Machine-learning estimates, not calculations

β-Ga2O3, V_Ga-C_i pair | ML-predicted HSE06 | binding energy (positive if they attract) (v_Ga(-1) + C_i(+2) → v_Ga–C_i(+1)): 4.18 eV
bixbyite In2O3, Cu_In-Li_In complex | ML-estimated HSE06 | binding energy (positive if they attract) (Cu_In(+1) + Li_In(+1) → Cu_In–Li_In(+2)): 0.69 eV
hexagonal GaN, yttrium substituting for gallium next to zinc substituting for gallium | ML-predicted HSE06 | binding energy (attraction positive) for Y_Ga(0) + Zn_Ga(0) → Y_Ga–Zn_Ga(0): 0.12 eV
cubic BN, Sr_B-V_B pair | ML-predicted HSE06 | association energy for Sr_B(-1) + v_B(-3) → Sr_B–v_B(-4): -0.07 eV
hexagonal La2O3 (P-3m1), Re at a site normally held by La with the Se-on-O substitution as its nearest neighbour | estimated HSE06 | binding energy of the +2 complex: 1.04 eV
rock-salt MgO, first-neighbour pair formed by substitutional F on the O site and one Ba atom in place of a host Mg atom | estimated HSE06 | binding energy (positive if they attract) (Fermi level at the valence band's top): -0.22 eV
4H-SiC (P63mc), nearest-neighbor pair of gallium replacing a carbon atom and carbon replacing a silicon atom | ML-estimated HSE06 | equilibrium binding energy at the conduction band's bottom: 1.45 eV
CaF2 (Fm-3m), complex of the Sc-on-Ca substitution and Ag substituting for Ca at nearest-neighbour separation | ML-estimated HSE06 | energy gain upon Ag_Ca(-1) + Sc_Ca(+1) → Ag_Ca–Sc_Ca(0): 0.58 eV
m-ZrO2, first-neighbour pair formed by a single Ba atom replacing Zr and Mo at a site normally held by Zr | ML-predicted HSE06 | charge-conserving binding energy for Ba_Zr(-2) + Mo_Zr(+2) → Ba_Zr–Mo_Zr(0): 1.17 eV
crystalline InGaZnO4, with Ga and Zn ordered in rows, complex of Sn in place of one Ga atom and Zr replacing an In atom | ML-estimated HSE06 | fixed-charge binding energy (q = +2): -0.2 eV
zinc-blende InP, F on P's site next to Ga on In's site | ML-predicted HSE06 | binding energy (Fermi level at the valence band's top): 0.3 eV
silicon, nearest-neighbor pair of a V_Si vacancy and magnesium substituting for silicon | ML-HSE06 | energy gain upon Mg_Si(-2) + v_Si(0) → Mg_Si–v_Si(-2): 2.14 eV
rutile GeO2, Cu on Ge's site next to Ge on O's site | estimated HSE06 | binding energy at E_F = the valence band's top: 4.64 eV
sinoite (Si2N2O), Cd on Si's site next to N on O's site | ML-estimated HSE06 | complex binding energy, Cd_Si(+1) + N_O(0) → Cd_Si–N_O(+1): 2.2 eV
B4 ZnO, Ge on Zn's site next to Sc on Zn's site | ML-estimated HSE06 | binding energy of the complex formed via Ge_Zn(+2) + Sc_Zn(+1) → Ge_Zn–Sc_Zn(+3): -0.87 eV
cubic gallium(III) antimonide, defect pair of a silicon atom occupying an antimony lattice site and a vanadium interstitial | ML-HSE06 | pairing energy for neutral pair from neutral constituents (positive = bound): 1.1 eV